In₆Se₇ [P2₁/m], As-on-Se substitution, defect formation energy minimized over growth conditions by ML-r2SCAN+rVV10 with HSE06 band edges (remark: further charges may be stable) -> formation energy with Fermi level in mid gap 0.4 eV
Ba₂Sn₃O₈ [C2/m], N-on-O substitution, defect formation energy minimized over growth conditions by ML-r2SCAN with HSE06 band edges (remark: further charges may be stable) -> formation energy with Fermi level in mid gap 3.1 eV
KP₄N₇ [Pnma], O-on-N substitution by an ML model of the study of a defect (r2SCAN, against HSE06's band edges) (remark: further charges may be stable) -> defect's formation energy in mid-gap, under the growth that favours it 1.3 eV
Cd₂Si₂NAs₃ [C2], Zn-on-Si substitution by an ML model of the study of a defect (r2SCAN, against HSE06's band edges) (remark: further charges may be stable) -> defect's formation energy in mid-gap, under the growth that favours it 1.6 eV
Ba₂InNbO₆ [Fm3̄m], W-on-Nb substitution, defect formation energy minimized over growth conditions by ML-r2SCAN with HSE06 band edges (remark: further charges may be stable) -> formation energy with Fermi level in mid gap -1.1 eV
Tl₃YSb₂S₆ [C2/m], Tl self-interstitial, defect formation energy minimized over growth conditions by ML-r2SCAN+rVV10 with HSE06 band edges (remark: further charges may be stable) -> formation energy with Fermi level in mid gap 1.5 eV
RbAgO [I4/mmm], Ag self-interstitial, defect formation energy minimized over growth conditions by ML-r2SCAN+rVV10 with HSE06 band edges (remark: further charges may be stable) -> formation energy with Fermi level in mid gap 1.7 eV
Au₂WO₄ [P1̄], Mg-on-W substitution, defect formation energy minimized over growth conditions by ML-r2SCAN with HSE06 band edges (remark: further charges may be stable) -> formation energy with Fermi level in mid gap 1.8 eV